ML-r2SCAN+rVV10 with HSE06 band edges predicts that a Gd-for-Sn substitution in ordered Sn₀.₁₂₅Ge₀.₈₇₅Te (space group R3m) (at the defect's most favorable μ limit) (remark: further charges may be stable) has a ΔE_f(q = 0) with the Fermi energy at the VBM of 1.01 eV.

ML-r²SCAN gives La4ZrNi4As6 (space group P-31m) a second-order elastic constant C44 of 59.9 GPa.

ML-r²SCAN gives Mg₂GaPd (space group P4/mmm) a spin-orbit-corrected cohesive energy E_coh of 3.01 eV/atom.

ML-r²SCAN predicts that Y₂MnCu₃Ga₄ (space group P-4m2) has an imaginary part of the interband dielectric function at 0.75 eV of 44.2.

ML-r²SCAN predicts that Na₃Sc₂IrO₆ (space group C2/m) (T/K = 300) has a lattice thermal conductivity of a polycrystal with 100 nm grains of 6.7 W/(m K).

ML-r²SCAN predicts that NbW₂O₃ (space group Pmmm) has a CIE L* of 74.9.

ML-r2SCAN shifted to the HSE06 gap predicts that Rb₂K₃TcO₆ (space group C2/m) has a direct optical absorption onset E_onset at 10 μm⁻¹ of 3.26 eV.

ML-r2SCAN+rVV10 predicts that SnTe₃ (space group I4/mmm) has a real part of the dielectric constant at a wavelength of 633 nm of -22.7.

ML-r2SCAN+rVV10 gives YRh₂(111) (Fd-3m) on InGaN₂(100) (Pmc2₁) [wurtzite (11-20)] a minimum interfacial distance of 2.07 angstrom.

ML-r2SCAN+U shifted to the HSE06 gap predicts that NiMoO₃ (space group Cmmm) has a long-wavelength Δn of 0.29.

ML-r2SCAN+SOC gives Tl₂Pb₂USe₆ (space group C2/m) a SOC-induced valence-band spin splitting of 0.00 meV.

ML-r2SCAN+rVV10 gives Zr₄AuTe₂Se (space group P2/m) a mean imaginary part of the interband dielectric function from 800 to 2500 nm of 27.1.

ML-r²SCAN predicts that BaMg₂Rh (space group Cmcm) has a 550 nm reflectance of 54.7 %.

ML-r²SCAN gives La2CoInRu (space group P4/mmm) a reflectance at the dip of 48.1 %.

ML-r²SCAN predicts that Sr3Sm4O9 (space group R3) has a mean phonon frequency of 254 1/cm.

ML-r2SCAN with HSE06 band edges predicts that an Al-for-Si substitution in zircon-type ZrSiO₄ (at the defect's most favorable μ limit) (remark: further charges may be stable) has a ΔE_f(q = -1) with the Fermi energy at the VBM of 3.19 eV.

ML-HSE06 gives HfSn(PO₄)₂ (space group C2/m) a sub-bandgap reflectance of 0.082.

ML-r2SCAN+rVV10 predicts that Mg3Ga2Se6 (space group R3) has a vibrational free energy F_vib at T = 200 K of 7.4 meV atom⁻¹.

ML-r²SCAN predicts that La₂EuTe₄ (space group I-42d) has a vibrational free energy F_vib at T = 298 K of -66 meV atom⁻¹.

ML-r2SCAN+rVV10 predicts that a (110) slab of Ca₃Ga₂P₄ (space group C2/c) has an estimated electronic band gap of the surface of 1.27 eV.

ML-r²SCAN gives WZnAl₂ (space group P4/nmm) a fraction of incident sunlight absorbed by an opaque specimen of 50.6 %.

ML-r2SCAN+U gives DyFeO₃ (space group Pnma) (T/K = 300) a Γ_4ph as a percentage of Γ_total for heat-carrying phonons of 7.7.

ML-r2SCAN+rVV10 predicts that Mn₃RhTe₈ (space group R-3m) has an imaginary part of the dielectric constant at a wavelength of 633 nm of 13.8.

ML-r²SCAN predicts that Zr₁₄Ga₆AgPd₇Au₄₂ (space group P-3m1) has a longitudinal acoustic velocity of 3.73 km s⁻¹.